Estimates for ideal, clean interfaces

Crystal; Theory; Remark; Work of separation [J/m²]
thallium bismuth telluride (0001)/Th2N2Te(103); surrogate r²SCAN+rVV10; -; 0.3
AlB2-type yttrium disilicide (11-20)/Sr2Sn(100); surrogate r²SCAN+rVV10; this method failed a lab check: work of separation; 0.9
Ta4AlC3(0001)/Pd4Se(001); surrogate r²SCAN+rVV10; -; 4.9
nickel(001) in contact with cadmium fluoride (110); surrogate r²SCAN+rVV10; this method failed a lab check: a work of adhesion's change between two substrates; 1.4
platinum(001) in contact with bismuth oxide (−101); surrogate r²SCAN+rVV10; this method failed a lab check: a work of adhesion's change between two substrates; 1.3
iron(110)/magnesium bismuthate (101); surrogate r²SCAN+rVV10; this method failed a lab check: work of separation; 4.6
Li(110) on Pd2Si(10−11) (Fe2P structure); surrogate r²SCAN+rVV10; this method has passed no lab check, and failed one on pairs that react; 2.3
cobalt monoboride (001)/zinc(0001); surrogate r²SCAN+rVV10; -; 2.8